## SrRhMn₂ (Pnma, No. 62)
ML-r²SCAN results
least unscreened plasma energy over polarisations: 1.60 eV

## BaIn2Sn2 (P21/m)
ML-r²SCAN results
bulk over shear modulus: 3.02